These calculated values have been blurred a little, so none is exact.

The predicted transition level above valence band (0/-1) for an aluminum-on-silicon substitution (AlSi) in alpha-quartz silica, using approximate r²SCAN, is about 1.0 eV.
The approximate r²SCAN transition level above valence band (0/-1) for a germanium-vacancy complex (GeSi–VSi) in silicon-I is about 0.97 eV.
For a fluorine–vacancy defect pair (FO–VSi) in zircon-type hafnium silicate (remark: the host may rearrange around F_O–v_Si(+2); a lower state of F_O–v_Si(+2) may be missing; F_O–v_Si(+1) can rearrange into a lower defect; the host may rearrange around F_O–v_Si(+1); F_O–v_Si can rearrange into a lower defect), we find the approximate HSE transition level above valence band (+2/+1) to be about 1.54 eV.
The approximate r²SCAN prediction for the transition level above valence band (-2/-3) of an oxygen–vacancy defect pair (OS–VW) in 2H-tungsten disulfide (remark: O_S–v_W(-3) may not be converged) is 0.7 eV.
The short answer is that the approximate PBE0 transition level above valence band (-1/-3) for interstitial H next to interstitial O in HfO2 (Pca21) is 4.6 eV.
[approximate HSE] The transition level above valence band (-3/-4) for a lanthanum–tantalum defect pair (LaHf–TaHf) in monoclinic HZO (Pc, ordered arrangement of the alloy atoms) (remark: some electrons of La_Hf–Ta_Hf(-3) may be the host's own; some electrons of La_Hf–Ta_Hf(-4) may be the host's own) is about 5.2 eV.
